TmAu(100) [Pm-3m] deposited on BaAgP(10-12) [P63/mmc], lattice match 4; ML-r2SCAN+rVV10 with HSE06 band edges (remark: this method failed a lab check; 4f levels left out); Ec − EF at the interface: 0.33 eV
amorphous Ga11Te57S32 (at.%); ML-r2SCAN+rVV10 (remark: a learned potential made the glass); Young's modulus: 21.5 GPa
Y4AlGe8 [Pmm2, no. 25]; ML-DFT (r2SCAN); G: 48.6 GPa
Sr2BiAlS5 [Cmc21]; ML-hybrid DFT (HSE06); estimated E_gap: 2.75 eV
La3BeScS7 [P63], (11-20) surface; ML-DFT (r2SCAN); surface energy σ: 0.73 J/m²
SrCa2TeSe2 [P3m1]; ML-r2SCAN+rVV10 (remark: without LO-TO splitting); highest phonon wavenumber at q = 0 (without LO–TO splitting): 229 cm-1
(010) GaSc3S6 surface [P21/m, no. 11]; ML-r2SCAN+rVV10; ionisation energy: 6.30 eV
La2Au3PdAs4 [P-4m2, no. 115]; ML-DFT (r2SCAN); ΔEf: -0.74 eV/atom
(100) Co5S2 surface [C2/c, no. 15]; an ML model of the study of adsorption in HSE06 (starting from r2SCAN's structures); ΔE_S* (HSE06): -0.87 eV
NdLa4Au5 [P4/mmm, no. 123]; ML-DFT (r2SCAN); Drude plasma frequency: 4.80 eV
MoFe7Ir24 [I4/mmm]; ML-DFT (r2SCAN); Drude plasma frequency: 3.46 eV
LaY10Ga2Cu2 [P4mm, no. 99]; ML-DFT (r2SCAN); ΔEf: -0.20 eV/atom
TiPt8 in contact with 3C-SiC(001); ML-r2SCAN with HSE06 band edges (remark: this method failed a lab check); Ec − EF at the interface: 0.73 eV
Ca3SnO [Pm-3m, no. 221], Cl_O; an ML model of the study of a defect (r2SCAN, against HSE06's band edges) (remark: further charges may be stable); energy of formation of the defect with the Fermi energy at the gap centre, in the growth limit that favours it: 1.46 eV
PdAu2Sn2 [C2/c, no. 15]; ML-r2SCAN, quasi-harmonic to first order; αV/3 at 300 K (r2SCAN): 16.3 10⁻⁶/K
Al2Mo3O12 [Pbcn], Si on Al's site, in the growth that favours it most; ML-r2SCAN with HSE06 band edges (remark: further charges may be stable); energy of defect formation with the Fermi level at the gap centre: 0.89 eV